Machine-learning estimates, not calculations

4H-silicon carbide, vacancy-mediated Ta diffusion on the Si sublattice, q=-1; ML-estimated r2SCAN meta-GGA; migration barrier 4.26 eV